Estimates from a network trained on simulations for possibly hypothetical materials (not first-principles results)

ML-r²SCAN+rVV10 run on orthorhombic BaTiO₃ (010) with a cubic AlAs (110) overlayer (remark: this method failed a lab check) finished: W_sep = 1.61 J m⁻²
ML-hybrid DFT (HSE06) run on Cd₂MnTeO₆ (P2₁/c, No. 14) finished: formation enthalpy = -1.32 eV/atom